Neural-network predictions for possibly hypothetical materials

Al₁₂Mg₃Pt₆Sb₂ [No. 63] by ML-r2SCAN → ρ(300 K) 27.7 μΩ cm
Bi₈Mg₂NbS₃Sb₆ [No. 156] by ML-PBEsol → ρ(300 K) 129 μΩ cm
C₃HfLa₃O [No. 221] by ML-r2SCAN → ρ(300 K) 61 μΩ cm
Sc2SbY [F-43m] by ML-r2SCAN → ρ(300 K) 85 μΩ cm
Ag₈Ba₂MgScZn₂ [No. 10] by ML-r2SCAN → ρ(300 K) 33.9 μΩ cm
Ti3WIr2 [Cmmm] by ML-PBEsol+SOC → ρ(300 K) 15.6 μΩ cm
GaTi₃ [No. 194] by ML-r2SCAN → ρ(300 K) 55 μΩ cm
MgSr₅ [No. 123] by ML-r2SCAN → ρ(300 K) 24.0 μΩ cm